{"formula": "Zn4Ni2BPd4", "sg": "R-3m, rhombohedral", "xc": "ML-r²SCAN", "shear modulus [GPa]": 45.6}
{"formula": "Ni3In2O6", "sg": "C2/m, monoclinic", "xc": "ML-r2SCAN+U", "shear modulus [GPa]": 77}
{"formula": "Zn2LaMnO6", "sg": "P-1, triclinic", "xc": "ML-HSE06", "shear modulus [GPa]": 42.5}
{"formula": "Ti3CuAu2", "sg": "P2_1/m, monoclinic", "xc": "ML-r²SCAN", "shear modulus [GPa]": 52}
{"formula": "C6H8CaN2O8S2", "sg": "P-1, triclinic", "xc": "ML-r2SCAN+rVV10", "shear modulus [GPa]": 11.7}
{"formula": "ScSmO3", "sg": "P2_1/c, monoclinic", "xc": "ML-r²SCAN", "shear modulus [GPa]": 79}
{"formula": "ScHf2ZrN4", "sg": "P6/mmm, hexagonal", "xc": "ML-r²SCAN", "shear modulus [GPa]": 176}
{"formula": "Bi3CoO6", "sg": "Cmc21", "xc": "ML-r2SCAN+U+rVV10", "shear modulus [GPa]": 27.6}
{"formula": "ZnRb3AsSe4", "sg": "Amm2, orthorhombic", "xc": "ML-r²SCAN", "shear modulus [GPa]": 8.3}
{"formula": "ordered Sr0.5Ca0.5NiIn2", "sg": "Amm2, orthorhombic", "xc": "ML-r²SCAN", "shear modulus [GPa]": 31.2}
{"formula": "Co3Al2", "sg": "P-3m1, trigonal", "xc": "ML-r²SCAN", "shear modulus [GPa]": 105}
{"formula": "Sr2Nb2O5", "sg": "P4/nmm", "xc": "ML-r²SCAN", "shear modulus [GPa]": 78}
{"formula": "Fe5SrB2S12", "sg": "P2_1/m, monoclinic", "xc": "ML-r2SCAN+U", "shear modulus [GPa]": 35.4}
{"formula": "ScHf4C6", "sg": "I4/mmm, tetragonal", "xc": "ML-r²SCAN", "shear modulus [GPa]": 145}
{"formula": "Na2O (sodium monoxide)", "sg": "P-31m, trigonal", "xc": "ML-r²SCAN", "shear modulus [GPa]": 26.0}
{"formula": "Hf4Te3", "sg": "I4/mmm", "xc": "ML-r2SCAN+rVV10", "shear modulus [GPa]": 34.6}
{"formula": "TlZr4Ge3", "sg": "I4/mmm, tetragonal", "xc": "ML-r2SCAN+rVV10", "shear modulus [GPa]": 54}
{"formula": "Hf4BCS2", "sg": "I4/mmm, tetragonal", "xc": "ML-r²SCAN", "shear modulus [GPa]": 117}
{"formula": "Ag2HgGeSeS3", "sg": "P-1, triclinic", "xc": "ML-r²SCAN", "shear modulus [GPa]": 12.9}
{"formula": "Ba3Li15Cu2Cl25", "sg": "Pnma, orthorhombic", "xc": "ML-r²SCAN", "shear modulus [GPa]": 14.7}
{"formula": "Sr13Lu2Sn16O48", "sg": "R3m, rhombohedral", "xc": "ML-r²SCAN", "shear modulus [GPa]": 76}
{"formula": "Zr4ZnSi", "sg": "P4/mcc, tetragonal", "xc": "ML-r²SCAN", "shear modulus [GPa]": 54}
{"formula": "InOF (indium oxide fluoride)", "sg": "Cmcm, orthorhombic", "xc": "ML-r²SCAN", "shear modulus [GPa]": 39.0}
{"formula": "Ni6PtRh", "sg": "P4mm, tetragonal", "xc": "ML-r²SCAN", "shear modulus [GPa]": 100}
{"formula": "Y2CoP6", "sg": "Amm2, orthorhombic", "xc": "ML-r²SCAN", "shear modulus [GPa]": 66}
{"formula": "NiLaInFeO6", "sg": "Pc, monoclinic", "xc": "ML-r2SCAN+U", "shear modulus [GPa]": 70}
{"formula": "ZrInBi", "sg": "P4/nmm, tetragonal", "xc": "ML-r2SCAN+rVV10", "shear modulus [GPa]": 34.8}
{"formula": "BaIO4", "sg": "C2/m, monoclinic", "xc": "ML-r²SCAN", "shear modulus [GPa]": 24.1}
{"formula": "TiAs12PbSi4C6", "sg": "P-6, hexagonal", "xc": "ML-r²SCAN", "shear modulus [GPa]": 19.7}
{"formula": "ScZr14Re5OsB18", "sg": "Amm2, orthorhombic", "xc": "ML-PBEsol", "shear modulus [GPa]": 163}
{"formula": "Y12Ta4Mn3CrTe16", "sg": "P1, triclinic", "xc": "ML-r2SCAN+rVV10", "shear modulus [GPa]": 34.2}
{"formula": "LaGaN2", "sg": "I-42d", "xc": "ML-r2SCAN+D4", "shear modulus [GPa]": 42.6}